Estimated by a model fitted to DFT

{"formula": "SnO", "case": "Zr interstitial, q = +3, tetragonal", "xc": "estimated r2SCAN", "migration barrier [eV]": 1.12}
{"formula": "SiC", "sg": "P63mc", "case": "Zn substituting Si and migrating via a Si vacancy carrying total charge -1, 4H", "xc": "ML-estimated r2SCAN", "migration barrier [eV]": 4.06}
{"formula": "SnO2", "case": "substitutional Sb on the Sn sublattice diffusing with a Sn vacancy with charge -3, rutile", "xc": "ML-estimated r2SCAN", "migration barrier [eV]": 2.89}
{"formula": "ZnSe", "case": "mobile interstitial Ge in charge state +1, zinc-blende", "xc": "ML-predicted r2SCAN", "long-range migration barrier [eV]": 0.61}
{"formula": "HfSiO4", "sg": "I41/amd", "case": "I migration by the interstitial mechanism, zircon-type, charge +1", "xc": "estimated r2SCAN", "kinetic barrier to long-range diffusion [eV]": 0.33}
{"formula": "ZnTe", "case": "Sb interstitial carrying total charge +3, zinc-blende", "xc": "estimated HSE06", "activation energy for migration [eV]": 1.18}